Surrogate-model predictions

{"formula": "o-HfO₂", "sg": "No. 29", "case": "complex formed by Li at the Hf position and an interstitial H atom", "xc": "ML-predicted HSE", "remark": "shallow levels aren't counted", "trap level E_t − E_v (2+/+) [eV]": 0.5}